A fitted model's guesses (not calculations).

Calculations on the thallium lead thorium sulfide Tl₂PbThS₄ [P2/m] with ML-r²SCAN+rVV10 yield an estimated band-gap energy of 1.5 eV.
Calculations on Ti₇SiS₁₆ [Pc] with ML-DFT-r2SCAN yield an estimated band-gap energy of 0.3 eV.